AgZn2GaO4 [I-42m, #121]; ML-r²SCAN; predicted volume deformation potential of the band gap aV: -0.86 eV